Estimated by a model fitted to DFT

Q: What does ML-estimated HSE06 give for the first-neighbour pair formed by O on the Hf sublattice and the Mn_i defect in HfZrO4 [Pc] (an ordered alloy) (remark: shallow levels aren't counted)?
A: The location of ε(-5/-6) above the valence band edge is 5.56 eV.

Q: What does estimated HSE06 give for the V_N defect immediately neighbouring P on the Al sublattice in wurtzite AlN (remark: shallow levels aren't counted)?
A: The energy of the +2/+1 transition above the valence band top is 2.64 eV.

Q: What does ML-HSE06 give for a complex of a vacancy left by a missing Si atom and the Cr_i defect at nearest-neighbour separation in silicon (remark: shallow levels aren't counted)?
A: The transition level above valence band (0/-1) is 0.75 eV.

Q: What does ML-predicted HSE06 give for C on O's site next to Lu on Hf's site in HfO2 [Pca21] (remark: shallow levels aren't counted)?
A: The transition level above valence band (-1/-2) is 3.44 eV.

Q: What does ML-predicted HSE06 give for Se substituting for O paired with Te replacing an O atom in θ-Al2O3 (remark: shallow levels aren't counted)?
A: The E(+2/+1) − E_VBM is 1.95 eV.

Q: What does ML-HSE06 give for N on the O site next to Sn at a Ge site in rutile GeO2 (remark: shallow levels aren't counted)?
A: The 0/-1 level relative to the VBM is 2.17 eV.

Task: estimate the ML-HSE06 result for the As_Si-Cu_i pair in α-quartz SiO2 (remark: shallow levels aren't counted).
Answer: +3/+2 level relative to the VBM 0.39 eV

Task: estimate the estimated HSE06 result for the Ga_Si-Mg_C pair in 3C-SiC (remark: shallow levels aren't counted).
Answer: location of ε(+2/+1) above the valence band edge 0.46 eV

Task: estimate the ML-estimated HSE06 result for the Ga interstitial in the first coordination shell of a single F atom replacing N in wurtzite GaN (remark: shallow levels aren't counted).
Answer: 0/-1 charge-state transition energy above the VBM 3.1 eV